Learned estimates of DFT results:

We ran ML-r²SCAN and r²SCAN+rVV10 on gallium monochloride (GaCl) (R3m) and found that its lattice contribution to the permittivity ε_latt is 28.5.

We ran ML-r²SCAN+U and HSE06 on tavorite-type vanadium fluorophosphate and found that its lattice contribution to the permittivity ε_latt is 10.5.